Calculated results with some random noise added

| compound | symmetry | case | method | remark | result |
|---|---|---|---|---|---|
| α-Al2O3 | - | Ge replacing an Al atom next to Ti on the Al site | approximate HSE06 | - | binding energy for Ge_Al(+1) + Ti_Al(0) → Ge_Al–Ti_Al(+1) -0.15 eV |
| monoclinic HfO2 | - | extra H atom between lattice sites with N substituting for O as its nearest neighbour | approximate HSE06 | the host may rearrange around N_O–H_i(+5); N_O–H_i(+5) may not be converged | binding energy (positive if they attract) (N_O(+4) + H_i(+1) → N_O–H_i(+5)) -1.09 eV |
| β-Ga2O3 | - | Be on Ga's site next to Ca on Ga's site | approximate HSE06 | - | pair binding energy at total charge -2 -0.06 eV |
| 4H-SiC | - | complex of Cl on the C site and P on the Si site | approximate HSE06 | - | binding energy of the -1 complex 2.15 eV |
| wurtzite GaN | - | complex of scandium at a gallium site and silicon on the gallium site | approximate HSE06 | - | binding energy (positive if they attract) (Fermi level at the conduction band's bottom) 0.33 eV |
| monoclinic ZrO2 | P21/c | C on O's site next to interstitial H | approximate HSE06 | - | transition level above valence band (-1/-3) 4.96 eV |
| α-quartz SiO2 | P3221 | Mg atom occupying a Si site paired with a Cu_i interstitial | approximate HSE06 | Mg_Si–Cu_i(+1) can rearrange into a lower defect; Mg_Si–Cu_i can rearrange into a lower defect; the host may rearrange around Mg_Si(0) | reaction energy gain for Mg_Si(0) + Cu_i(+1) → Mg_Si–Cu_i(+1) 3.11 eV |
| cubic BN | - | Mg on B's site next to a vacancy of N | approximate HSE06 | - | energy of the 0/-1 transition above the valence band top 4.59 eV |
| hafnon, HfSiO4 | - | complex of the V_O defect and a single O vacancy at nearest-neighbour separation | approximate HSE06 | - | energy lowering upon pairing, v_O(-2) + v_O(-1) → v_O–v_O(-3) 0.25 eV |
| beta-Si3N4 | P63/m | Al_Si-Ge_Si complex | approximate HSE06 | - | binding energy (positive if they attract) (Al_Si(-1) + Ge_Si(0) → Al_Si–Ge_Si(-1)) 0.51 eV |
| rhombohedral LaAlO3 | - | complex of a calcium atom occupying a lanthanum site and magnesium replacing an aluminum atom | approximate HSE06 | the host may rearrange around Ca_La–Mg_Al(+2) | defect-pair binding energy for Ca_La(+1) + Mg_Al(+1) → Ca_La–Mg_Al(+2) 0.59 eV |
| YOF | R-3m | interstitial Pt atoms, q = 0, rhombohedral | approximate r2SCAN | - | long-range migration barrier (within the (0 0 1) plane) 1.31 eV |